According to ML-r²SCAN, ordered Mg0.25Cd0.75Te (space group #121) (remark: without LO-TO splitting) has a highest-frequency Γ mode without LO–TO splitting of 247 cm^-1.
At the ML-r²SCAN level, LiAlSeS (space group Cc) shows an elastic shear modulus of 21.2 GPa.